Machine-learning estimates, not calculations

Calculations on a Ga(010)/rock salt-structured TiN(110) stack with ML-predicted r²SCAN+rVV10 (remark: this method has passed no lab check, and failed one on pairs that react) yield a work of separation of 2.3 J/m2.
With ML-predicted r²SCAN+rVV10, we obtain for the cubic AuZn(100)/cubic MnS(100) interface (remark: this method failed a lab check: work of separation) a work of separation of 1.1 J/m2.
Calculations on the orthorhombic FeAl₆(100)/tetragonal InGaSb₂(112) [zincblende (110)] interface with ML-predicted r²SCAN+rVV10 (remark: this method failed a lab check: work of separation) yield a work of separation of 1.2 J/m2.
With ML-predicted r²SCAN+rVV10, we obtain for the monoclinic Ni₃Sn₄(100)/hexagonal GaN(0001)A interface (remark: this method failed a lab check: work of separation) a work of separation of 2.1 J/m2.
Calculations on I4/mcm RbN3(001) on I4/mmm PbF4(001) with ML-predicted r²SCAN+rVV10 yield a work of separation of 0.9 J/m2.
Calculations on the trigonal Sb₂Te(0001)/B2 TiTc(111) interface with ML-predicted r²SCAN+rVV10 yield a work of separation of 3.5 J/m2.
With ML-predicted r²SCAN+rVV10, we obtain for the orthorhombic Nb₅B₆(010)/tetragonal AgGaS₂(101) interface (remark: this method failed a lab check: work of separation) a work of separation of 2.8 J/m2.
Calculations on the tetragonal Pd₄S(110)/orthorhombic Na₂PtO₂(011) interface with ML-predicted r²SCAN+rVV10 (remark: this method failed a lab check: work of separation) yield a work of separation of 1.3 J/m2.
Calculations on P-4m2 Ga2AsP(112) [zincblende (110)] on Pnma YScO3(001) with ML-predicted r²SCAN+rVV10 yield a work of separation of 1.6 J/m2.
With ML-predicted r²SCAN+rVV10, we obtain for the D03 LaMg₃(110)/cubic antiperovskite K₃AuO(100) interface (remark: this method failed a lab check: work of separation) a work of separation of 0.8 J/m2.
Calculations on Cmcm Ca3VN3(010) on R-3c Cr2O3(0001) with ML-predicted r²SCAN+rVV10 yield a work of separation of 2.8 J/m2.
With ML-predicted r²SCAN+rVV10, we obtain for the cubic TiW(111) [bcc (111)]/tetragonal ZnF₂(100) interface (remark: this method failed a lab check: work of separation) a work of separation of 2.5 J/m2.
With ML-predicted r²SCAN+rVV10, we obtain for the orthorhombic TiGe₂(111)/cubic Mg₂Sn(110) interface (remark: this method failed a lab check: work of separation) a work of separation of 1.1 J/m2.
Calculations on the trigonal MgAl₂C₂(101̄1)/cubic InSb(100) interface with ML-predicted r²SCAN+rVV10 yield a work of separation of 0.9 J/m2.
Calculations on the orthorhombic BaCu₂Se₂(100)/rhombohedral RbDyS₂(0001) interface with ML-predicted r²SCAN+rVV10 yield a work of separation of 0.6 J/m2.
With ML-predicted r²SCAN+rVV10, we obtain for the hexagonal Co(0001)/cubic GeTe(111) interface (remark: this method failed a lab check: work of separation) a work of separation of 1.4 J/m2.
With ML-predicted r²SCAN+rVV10, we obtain for the monoclinic Hf₂Te(001)/cubic Laves phase PrPt₂(100) interface a work of separation of 2 J/m2.
Calculations on the cubic YMg(100)/cubic TbHg(100) interface with ML-predicted r²SCAN+rVV10 yield a work of separation of 2.7 J/m2.
With ML-predicted r²SCAN+rVV10, we obtain for I41md NbAs(103) on Fm-3m NiO(100) (remark: this method failed a lab check: work of separation) a work of separation of 1.1 J/m2.
With ML-predicted r²SCAN+rVV10, we obtain for the L21 Co₂FeAl(110)/marcasite-type NiSb₂(110) interface a work of separation of 2.9 J/m2.
Calculations on the monoclinic MoO₂(101̄)/tetragonal Ta₂Ni(110) interface with ML-predicted r²SCAN+rVV10 yield a work of separation of 4.1 J/m2.
With ML-predicted r²SCAN+rVV10, we obtain for the tetragonal Zr₅Te₄(100)/cubic SiC₂N₄(110) interface (remark: this method failed a lab check: work of separation) a work of separation of 0.7 J/m2.
Calculations on the bcc K(100)/tetragonal TaAs(103) interface with ML-predicted r²SCAN+rVV10 yield a work of separation of 1 J/m2.
Calculations on the rhombohedral La₄Ti₃O₁₂(011̄2)/orthorhombic BaCO₃(100) interface with ML-predicted r²SCAN+rVV10 yield a work of separation of 1.1 J/m2.
With ML-predicted r²SCAN+rVV10, we obtain for I4/mcm Ta2Ni(110) on F-43m CdSe(110) (remark: this method failed a lab check: work of separation) a work of separation of 2.5 J/m2.
Calculations on the cubic Ag₂O(110)/trigonal SiO₂(101̄1) interface with ML-predicted r²SCAN+rVV10 yield a work of separation of 1.9 J/m2.
With ML-predicted r²SCAN+rVV10, we obtain for the cubic LuPd(110)/CrB-type NiB(110) interface a work of separation of 3.3 J/m2.
With ML-predicted r²SCAN+rVV10, we obtain for the C15 MgCu₂(110)/cubic BeS(110) interface (remark: this method failed a lab check: work of separation) a work of separation of 1.1 J/m2.
With ML-predicted r²SCAN+rVV10, we obtain for the rhombohedral B₁₃C₂(011̄2)/α-CdP₂(100) interface (remark: this method failed a lab check: work of separation) a work of separation of 2.4 J/m2.
Calculations on the CaCu5-type ThIr₅(101̄0)/hexagonal LaCu₂(101̄1) interface with ML-predicted r²SCAN+rVV10 yield a work of separation of 3.8 J/m2.
With ML-predicted r²SCAN+rVV10, we obtain for the orthorhombic Rb₂PtS₂(011)/rhombohedral CsICl₂(011̄2) interface a work of separation of 0.3 J/m2.
With ML-predicted r²SCAN+rVV10, we obtain for the β-Mo₂N(100)/cubic CoAl(110) interface a work of separation of 3.6 J/m2.